Estimates from a network trained on simulations for known or invented materials:

When Si (111) covered by Ta2Co, with segregated Sc is calculated with ML-r2SCAN, the interface energy is -0.07 J/m².
We ran ML-r2SCAN on Sc4Sn2CN in P-3m1 and found that its formation energy is -1.08 eV per atom.
We ran ML-r2SCAN with HSE06's shift on amorphous As49S51 (remark: a learned potential made the glass; this method failed a lab check) and found that its estimated Tauc gap is 1.78 eV.
When Sn3PtSe4S4 in P-3m1 (temperature: 300) is calculated with ML-r2SCAN+rVV10, the mean lattice thermal conductivity with one isotope of each element at 300 K by the Boltzmann equation in r2SCAN is 13.8 W/(m K).